| Formula | Symmetry | Case | Method | Remark | Result |
|---|---|---|---|---|---|
| Ru2AlNi9 | P4/mmm | - | ML-DFT (r2SCAN) | - | unscreened plasma frequency 3.8 eV |
| Ag6BiBr12 | R-3 | - | ML-hybrid DFT (HSE06) | - | predicted band-gap energy 0.0 eV |
| Ni2HgCd (111) surface | F-43m | - | ML-DFT (r2SCAN) | - | work function φ 4.2 eV |
| a-Al2O3 with a RuLa metal gate | - | - | ML-DFT (r2SCAN) | a learned potential made the glass | rigid work of separation 2.2 J m⁻² |
| iridium (Ir) | Fm-3m | dilute Se impurity | ML-DFT (r2SCAN) | - | ΔH_sol (elemental solute reference) 2.8 eV |
| a-Zr0.6Ba0.4O1.6/4H-SiC heterojunction | - | - | ML-r2SCAN with hybrid band edges | a learned potential made the glass; this method failed a lab check | electron tunneling barrier 0.3 eV |
| Zr8O5N3 | R-3m | - | ML-DFT (r2SCAN) | without LO-TO splitting | highest Γ-point phonon frequency 541 cm-1 |
| Ca3HC4 | C2/m | - | ML-hybrid DFT (HSE06) | - | predicted band-gap energy 1.0 eV |